Predictions of a model fitted to DFT for possibly hypothetical materials (not calculations):

interface of K0.5Ag0.5TaO3 with LaInO3 (substrate: PrScO3(001)); an ML model of a dielectric-dependent hybrid + SOC (remark: this method failed a lab check); CBM of LaInO3 relative to K0.5Ag0.5TaO3 1.3 eV
interface of KTaO3 with AgTaO3 (substrate: PbSn0.5Ti0.5O3(001)); an ML model of a dielectric-dependent hybrid + SOC (remark: this method failed a lab check); CBM of AgTaO3 relative to KTaO3 0.2 eV
interface of KSbO3 with Ba0.5Sr0.5GeO3 (substrate: LaGaO3(001)); an ML model of a dielectric-dependent hybrid + SOC (remark: this method failed a lab check); CBM of Ba0.5Sr0.5GeO3 relative to KSbO3 0.6 eV
interface of BiAlO3 with CaHf0.5Sn0.5O3 (substrate: NaNbO3(001)); an ML model of a dielectric-dependent hybrid + SOC (remark: this method failed a lab check); CBM of CaHf0.5Sn0.5O3 relative to BiAlO3 2.9 eV
β-Ga2O3/β-Al1.5Ga0.5O3 on β-Ga2O3(010); an ML model of a dielectric-dependent hybrid + SOC (remark: this method failed a lab check); CBM of β-Al1.5Ga0.5O3 relative to β-Ga2O3 1.5 eV
interface of K0.5Ag0.5SbO3 with SrHfO3 (substrate: YInO3(001)); an ML model of a dielectric-dependent hybrid + SOC (remark: this method failed a lab check); CBM of SrHfO3 relative to K0.5Ag0.5SbO3 3.9 eV
interface of CaSnO3 with NaSbO3 (substrate: NdScO3(001)); an ML model of a dielectric-dependent hybrid + SOC (remark: this method failed a lab check); CBM of NaSbO3 relative to CaSnO3 -1.8 eV
interface of LaAl0.5In0.5O3 with K0.5Ag0.5NbO3 (substrate: CaTiO3(001)); an ML model of a dielectric-dependent hybrid + SOC (remark: this method failed a lab check); CBM of K0.5Ag0.5NbO3 relative to LaAl0.5In0.5O3 -3.4 eV
interface of LaScO3 with BaSn0.5Ge0.5O3 (substrate: KTa0.25Nb0.75O3(001)); an ML model of a dielectric-dependent hybrid + SOC (remark: this method failed a lab check); CBM of BaSn0.5Ge0.5O3 relative to LaScO3 -4.0 eV
β-In0.5Ga1.5O3/β-Al0.25In0.5Ga1.25O3 on β-Ga2O3(010); an ML model of a dielectric-dependent hybrid + SOC (remark: this method failed a lab check); CBM of β-Al0.25In0.5Ga1.25O3 relative to β-In0.5Ga1.5O3 0.2 eV
interface of PbZr0.25Sn0.75O3 with LaScO3 (substrate: LaScO3(001)); an ML model of a dielectric-dependent hybrid + SOC (remark: this method failed a lab check); CBM of LaScO3 relative to PbZr0.25Sn0.75O3 2.2 eV
SrHf0.5Sn0.5O3/K0.5Na0.5TaO3 on BaHf0.75Sn0.25O3(001); an ML model of a dielectric-dependent hybrid + SOC (remark: this method failed a lab check); CBM of K0.5Na0.5TaO3 relative to SrHf0.5Sn0.5O3 -2.4 eV
interface of NaTa0.75Nb0.25O3 with Ba0.5Sr0.5TiO3 (substrate: NaTa0.75Nb0.25O3(001)); an ML model of a dielectric-dependent hybrid + SOC (remark: this method failed a lab check); CBM of Ba0.5Sr0.5TiO3 relative to NaTa0.75Nb0.25O3 -0.2 eV
interface of KNbO3 with PbSnO3 (substrate: SrTiO3(001)); an ML model of a dielectric-dependent hybrid + SOC (remark: this method failed a lab check); CBM of PbSnO3 relative to KNbO3 0.8 eV
interface of LaSc0.5Y0.5O3 with BaTi0.75Ge0.25O3 (substrate: YLuO3(001)); an ML model of a dielectric-dependent hybrid + SOC (remark: this method failed a lab check); CBM of BaTi0.75Ge0.25O3 relative to LaSc0.5Y0.5O3 -3.2 eV
NaSbO3/PbTi0.25Ge0.75O3 on CaTiO3(001); an ML model of a dielectric-dependent hybrid + SOC (remark: this method failed a lab check); CBM of PbTi0.25Ge0.75O3 relative to NaSbO3 0.8 eV
interface of β-Al1.25Ga0.75O3 with β-Al0.25In0.25Ga1.5O3 (substrate: β-AlGaO3(010)); an ML model of a dielectric-dependent hybrid + SOC (remark: this method failed a lab check); CBM of β-Al0.25In0.25Ga1.5O3 relative to β-Al1.25Ga0.75O3 -1.4 eV
NaSbO3/CaTi0.75Ge0.25O3 on KNb0.5Sb0.5O3(001); an ML model of a dielectric-dependent hybrid + SOC (remark: this method failed a lab check); CBM of CaTi0.75Ge0.25O3 relative to NaSbO3 1.6 eV
interface of BaHf0.25Ge0.75O3 with YGa0.25Lu0.75O3 (substrate: LaScO3(001)); an ML model of a dielectric-dependent hybrid + SOC (remark: this method failed a lab check); CBM of YGa0.25Lu0.75O3 relative to BaHf0.25Ge0.75O3 3.0 eV
interface of Sr0.5Pb0.5Zr0.25Hf0.75O3 with BiScO3 (substrate: KTa0.5Nb0.5O3(001)); an ML model of a dielectric-dependent hybrid + SOC (remark: this method failed a lab check); CBM of BiScO3 relative to Sr0.5Pb0.5Zr0.25Hf0.75O3 -0.3 eV
interface of YSc0.75In0.25O3 with K0.5Ag0.5Nb0.75Sb0.25O3 (substrate: NdScO3(001)); an ML model of a dielectric-dependent hybrid + SOC (remark: this method failed a lab check); CBM of K0.5Ag0.5Nb0.75Sb0.25O3 relative to YSc0.75In0.25O3 -3.3 eV
interface of PbTi0.25Ge0.75O3 with Na0.5Ag0.5SbO3 (substrate: Ba0.5Pb0.5Zr0.5Ge0.5O3(001)); an ML model of a dielectric-dependent hybrid + SOC (remark: this method failed a lab check); CBM of Na0.5Ag0.5SbO3 relative to PbTi0.25Ge0.75O3 -1.5 eV
β-Al0.5In0.25Ga1.25O3/β-Al2Se3 on β-Ga2O3(010); an ML model of a dielectric-dependent hybrid + SOC (remark: this method failed a lab check); CBM of β-Al2Se3 relative to β-Al0.5In0.25Ga1.25O3 0.0 eV
interface of CaHfO3 with SrZrO3 (substrate: PbSn0.5Ti0.5O3(001)); an ML model of a dielectric-dependent hybrid + SOC (remark: this method failed a lab check); CBM of SrZrO3 relative to CaHfO3 -0.9 eV
CaTi0.5Ge0.5O3/PbGeO3 on CaZrO3(001); an ML model of a dielectric-dependent hybrid + SOC (remark: this method failed a lab check); CBM of PbGeO3 relative to CaTi0.5Ge0.5O3 -2.6 eV
interface of KNbO3 with PbTiO3 (substrate: CaSnO3(001)); an ML model of a dielectric-dependent hybrid + SOC (remark: this method failed a lab check); CBM of PbTiO3 relative to KNbO3 0.5 eV
interface of β-AlGaO3 with β-Al0.25In0.25Ga1.5O3 (substrate: β-Al0.25Ga1.75O3(010)); an ML model of a dielectric-dependent hybrid + SOC (remark: this method failed a lab check); CBM of β-Al0.25In0.25Ga1.5O3 relative to β-AlGaO3 -1.1 eV
interface of NaTa0.5Sb0.5O3 with BiIn0.5Y0.5O3 (substrate: Ca0.5Pb0.5TiO3(001)); an ML model of a dielectric-dependent hybrid + SOC (remark: this method failed a lab check); CBM of BiIn0.5Y0.5O3 relative to NaTa0.5Sb0.5O3 -0.1 eV
interface of BaSnO3 with NaSbO3 (substrate: BaSn0.75Ge0.25O3(001)); an ML model of a dielectric-dependent hybrid + SOC (remark: this method failed a lab check); CBM of NaSbO3 relative to BaSnO3 -0.7 eV
interface of β-AlIn0.5Ga0.5O3 with β-AlIn0.25Ga0.75O3 (substrate: β-Al0.5In0.5GaO3(010)); an ML model of a dielectric-dependent hybrid + SOC (remark: this method failed a lab check); CBM of β-AlIn0.25Ga0.75O3 relative to β-AlIn0.5Ga0.5O3 0.5 eV
interface of SrSnO3 with BiLuO3 (substrate: La0.5Y0.5ScO3(001)); an ML model of a dielectric-dependent hybrid + SOC (remark: this method failed a lab check); CBM of BiLuO3 relative to SrSnO3 1.0 eV
interface of LaGaO3 with CaSnO3 (substrate: Ca0.5Pb0.5SnO3(001)); an ML model of a dielectric-dependent hybrid + SOC (remark: this method failed a lab check); CBM of CaSnO3 relative to LaGaO3 -1.5 eV